Surrogate-model predictions

## MgB$_{4}$ (001) deposited on BaO$_{2}$ (110)
ML-predicted r2SCAN+rVV10 results
ideal work of separation: 0.8 J/m^2

## Pnnm Zr2Se(100) on R-3m KDyS2(0001)
ML-predicted r2SCAN+rVV10 results
remark: this method failed a lab check: work of separation
ideal work of separation: 0.3 J/m^2

## Cu$_{2}$SnTe$_{3}$ (010) deposited on PbSe (110)
ML-predicted r2SCAN+rVV10 results
remark: this method failed a lab check: work of separation
ideal work of separation: 0.7 J/m^2

## HfGe$_{2}$ (010) deposited on WC (10$\bar{1}$1)
ML-predicted r2SCAN+rVV10 results
ideal work of separation: 4.3 J/m^2

## P4/mmm CoPt(001) on Pm-3m VIr3(111)
ML-predicted r2SCAN+rVV10 results
ideal work of separation: 5 J/m^2

## VTc (111) deposited on tetragonal HfO$_{2}$ (100)
ML-predicted r2SCAN+rVV10 results
remark: this method failed a lab check: work of separation
ideal work of separation: 2.6 J/m^2

## Co$_{2}$Si (100) deposited on Tc (0001)
ML-predicted r2SCAN+rVV10 results
ideal work of separation: 4.9 J/m^2

## Im-3m Nb(110) on P63/mmc MoS2(0001)
ML-predicted r2SCAN+rVV10 results
remark: this method failed a lab check: work of separation
ideal work of separation: 1.8 J/m^2

## CaMg$_{2}$As$_{2}$ (0001) deposited on NaCl (110)
ML-predicted r2SCAN+rVV10 results
ideal work of separation: 0.4 J/m^2

## ScSe (100) deposited on Si$_{2}$N$_{2}$O (110)
ML-predicted r2SCAN+rVV10 results
remark: this method failed a lab check: work of separation
ideal work of separation: 1.6 J/m^2

## Pt(111) on Sr-ended SrZrO3(010) (orthorhombic perovskite structure)
ML-predicted r2SCAN+rVV10 results
remark: this method failed a lab check: a work of adhesion's change between two substrates
ideal work of separation: 1.2 J/m^2

## Pm-3m HoMg(100) on I4/mmm TiAl3(101)
ML-predicted r2SCAN+rVV10 results
ideal work of separation: 2.8 J/m^2

## Fd-3m MgCu2(110) on Fm-3m Pt(111)
ML-predicted r2SCAN+rVV10 results
ideal work of separation: 3.9 J/m^2

## P4/mbm YB4(100) on I222 Ag2BaSnS4(010)
ML-predicted r2SCAN+rVV10 results
remark: this method failed a lab check: work of separation
ideal work of separation: 2.1 J/m^2

## Be (10$\bar{1}$0) deposited on NbAs (103)
ML-predicted r2SCAN+rVV10 results
ideal work of separation: 2.1 J/m^2

## P-31m Ta2N(11-2-1) on P6/mmm AlB2(10-11)
ML-predicted r2SCAN+rVV10 results
ideal work of separation: 3.5 J/m^2

## R-3m Ba2PCl(01-12) on F-43m CuBr(111)A
ML-predicted r2SCAN+rVV10 results
ideal work of separation: 0.5 J/m^2

## Ag(111) on YB-ended YB2(11−21) (aluminium diboride structure)
ML-predicted r2SCAN+rVV10 results
remark: this method has passed no lab check, and failed one on pairs that react
ideal work of separation: 1.8 J/m^2

## Sr$_{3}$Ti$_{2}$O$_{7}$ (001) deposited on Ge (110)
ML-predicted r2SCAN+rVV10 results
ideal work of separation: 0.8 J/m^2

## Ba (110) bonded to N-terminated ε-TaN-type TaN (11$\bar{2}$1)
ML-predicted r2SCAN+rVV10 results
remark: this method has passed no lab check, and failed one on pairs that react
ideal work of separation: 2.3 J/m^2

## Fm-3m Ag(110) on P-6m2 WC(11-20)
ML-predicted r2SCAN+rVV10 results
ideal work of separation: 2.4 J/m^2

## Mg(0001) on PtCoO2(01−12) (delafossite structure)
ML-predicted r2SCAN+rVV10 results
remark: this method has passed no lab check, and failed one on pairs that react
ideal work of separation: 2.6 J/m^2

## Pm-3m LaCd(111) on Im-3m Li(110)
ML-predicted r2SCAN+rVV10 results
ideal work of separation: 1.3 J/m^2

## GaAs (110) deposited on CaI$_{2}$ (0001)
ML-predicted r2SCAN+rVV10 results
ideal work of separation: 0.2 J/m^2

## monoclinic Al$_{2}$O$_{3}$ (100) deposited on RbHoS$_{2}$ (0001)
ML-predicted r2SCAN+rVV10 results
ideal work of separation: 0.2 J/m^2

## YSb (100) deposited on Cu$_{3}$Sn (001)
ML-predicted r2SCAN+rVV10 results
ideal work of separation: 1.1 J/m^2